Values estimated by a neural network for real and hypothetical materials.

Within ML-HSE06+SOC, the In$_{0.3125}$Al$_{0.3125}$Ga$_{0.375}$As/InGaAs (In content 31.25%) heterojunction, (001) orientation, at the in-plane lattice constant of GaAs (remark: this method failed a lab check) is found to have a ΔE$_c$ (second layer relative to the first layer) of -0.3 eV.

Within ML-r2SCAN meta-GGA, Li$_2$PaWO$_6$ (Imm2) is found to have a bulk modulus of 135 GPa.

Within ML-r2SCAN meta-GGA, Zn$_2$Fe$_{18}$Sn$_4$B$_3$ (Fm-3m) is found to have an E$_{form}$ of 0.1 eV atom⁻¹.

Within ML-r2SCAN meta-GGA, MgZn2-type BaMg$_2$ is found to have a bulk modulus of 22 GPa.

Sr3NbGeBi2Pd2 (P-1) was studied in ML-r2SCAN meta-GGA (remark: without LO-TO splitting), where its highest-frequency Γ mode without LO–TO splitting equals 233 cm^-1.

Within ML-r2SCAN+rVV10, SrIF (P4/nmm) is found to have a hole effective mass m$_h$* of 1.4 m_0.

The (100) surface of Rb3NbTe4 (I-43m) was studied in ML-r2SCAN+rVV10, where its E$_{vac}$ − E$_{VBM}$ equals 5.0 eV.

GaAs$_3$O$_6$ (Cmc2$_1$) was studied in ML-r2SCANh (remark: without LO-TO splitting), where its highest-frequency Γ mode without LO–TO splitting equals 870 cm^-1.

Within ML-r2SCAN meta-GGA, the (11-23) face of Mg$_2$Re$_3$Os (R-3) is found to have a specific surface energy of 2.3 J/m^2.

Within ML-r2SCAN with HSE06 band edges, a native oxygen interstitial ($\mathrm{O_{i}}$) in Ni$_2$HfO$_4$ (Pnma) (in the growth limit that most favours this defect) (remark: further charges may be stable) is found to have a formation energy (E$_F$ = E$_g$/2) of 2.5 eV.

The (010) face of LuScAl$_2$O$_6$ (Pmc2$_1$) was studied in ML-r2SCAN meta-GGA, where its specific surface energy equals 1.8 J/m^2.

Within an ML model of the study of a defect (r2SCAN+rVV10, against HSE06's band edges, with one trapped carrier's self-interaction removed), Pd on Mg's site in Mg2TeO (P63/m) (remark: further charges may be stable) is found to have a defect formation energy E$_f$ (E$_F$ at midgap, most favorable chemical potentials) of 2.2 eV.

The (10-13) surface of PbTbF5 (P3m1) (from the bulk band edges) was studied in ML-HSE06 hybrid DFT (remark: 4f levels left out), where its E$_{vac}$ − E$_{VBM}$ equals 8.5 eV.

melt-quenched amorphous W$_{0.52}$Zr$_{0.45}$Ti$_{0.03}$O$_{2.52}$ was studied in ML-r2SCAN with HSE06's shift (remark: a learned potential made the glass; this method failed a lab check), where its estimated band gap energy by the Tauc method equals 4.2 eV.

Ca$_3$Sc$_2$Ag$_2$S$_2$O$_5$ (P-3) was studied in ML-HSE06 hybrid DFT, where its estimated band-gap energy equals 2.8 eV.

Within ML-r2SCAN meta-GGA, the (10-1) face of MnPbO$_3$ (C2/c) is found to have an E$_{vac}$ − E$_{VBM}$ of 5.3 eV.